| crystal | space group | theory | result |
|---|---|---|---|
| Sc4Bi3Te | Pm-3m, no. 221 | ML-r2SCAN | imaginary part of the interband dielectric function at 1.25 eV 12.5 |
| ordered Ba3GeTe0.5Se3.5 | P-1, no. 2 | ML-r2SCAN+rVV10 and r2SCAN | effective mass of the hole polaron 3.9 mₑ |